Properties predicted by machine learning for materials that may not exist.

ML-r²SCAN+U and HSE06 run on Na3Fe2O6 in C2 finished: ε∞ = 4.98
ML-r²SCAN+rVV10 run on CrHf3S8 in R-3m finished: predicted E_gap = 0.00 eV
ML-r²SCAN on a learned potential's paths run on Y2CoSi3 in Fmmm, diffusion of interstitial Si, path: the easiest finished: barrier height for migration = 1.10 eV
ML-DFT (r2SCAN) run on NdCu2In2(103) surface in I4/mmm finished: Ead of N using r²SCAN = -0.51 eV
ML-DFT (r2SCAN) run on ScInAl(20-23) surface in P-6m2 finished: electron work function = 3.99 eV
ML-r²SCAN+U+rVV10 and HSE06 run on C10H6PtN4NiS4 in P42/mmc finished: ε∞ = 3.68
ML-DFT (r2SCAN) run on Sr3GaSn3 in C2/m finished: predicted E_gap = 0.00 eV
ML-DFT (r2SCAN) run on amorphous Al2O3/crystalline WZn interface (remark: a learned potential made the glass; this method failed a lab check) finished: effective work function (EWF) = 4.10 eV